These calculated values have been blurred a little, so none is exact

zinc-blende AlAs (F-43m), C on As's site next to interstitial H by approximate HSE06 => binding energy associated with C_As(-1) + H_i(-1) → C_As–H_i(-2) -0.11 eV
wurtzite AlN, O_N substitutional defect and substitutional Zr on the Al site side by side by approximate HSE06 => stabilization energy of the pair in O_N(-1) + Zr_Al(0) → O_N–Zr_Al(-1) 1.67 eV
Hf0.5Zr0.5O2 in hafnia's polar orthorhombic form, with Hf and Zr in alternate (001) planes, complex of the Si-on-Hf substitution and W on the Hf sublattice at nearest-neighbour separation by approximate HSE06 => energy released by the reaction Si_Hf(0) + W_Hf(-1) → Si_Hf–W_Hf(-1) 0.63 eV
monoclinic HfO2, La_Hf substitution next to a Si_Hf substitution by approximate HSE06 => binding energy with the Fermi level at mid-gap 0.87 eV
alpha-quartz SiO2 (P3221), F_O-V_Si pair by approximate HSE06 => Fermi-level-dependent binding energy at mid-gap 4.32 eV
silicon, substitutional C on the Si site directly beside C on the Si sublattice by approximate HSE06 => defect-pair binding energy for C_Si(0) + C_Si(0) + e⁻ → C_Si–C_Si(-1) -1.1 eV
zinc-blende ZnS, nearest-neighbor pair of a vacancy on the zinc site and chlorine in place of one sulfur atom by approximate HSE06 => binding energy in the neutral charge state 3.51 eV
wurtzite GaN (P63mc), Be on Ga's site next to Mg on Ga's site by approximate HSE06 => binding energy (positive if they attract) (between neutral defects) 0.1 eV
monoclinic ZrO2, F_i defect and substitutional Ca on the Zr site on neighbouring sites by approximate HSE06 (remark: Ca_Zr–F_i can rearrange into a lower defect; F_i can rearrange into a lower defect) => equilibrium binding energy at the conduction band's bottom 0.04 eV
3C-SiC, N_C-V_Si pair by approximate HSE06 (remark: v_Si can rearrange into a lower defect) => binding energy (positive if they attract) (N_C(+1) + v_Si(-1) + e⁻ → N_C–v_Si(-1)) 2.43 eV
A-La2O3, N_O-H_i pair by approximate HSE06 (remark: the host may rearrange around N_O–H_i(+6); N_O–H_i(+6) may not be converged; the host may rearrange around N_O(+5); N_O(+5) may not be converged) => binding energy (positive if they attract) (N_O(+5) + H_i(+1) → N_O–H_i(+6)) -0.61 eV
InGaZnO4 (P2/m), substitutional W on the In sublattice next to a missing Ga atom, an ordered alloy by approximate HSE06 (remark: W_In–v_Ga can rearrange into a lower defect; W_In(+3) may not be converged; v_Ga(-2) can rearrange into a lower defect; v_Ga can rearrange into a lower defect) => energy released by the reaction W_In(+3) + v_Ga(-2) → W_In–v_Ga(+1) 1.98 eV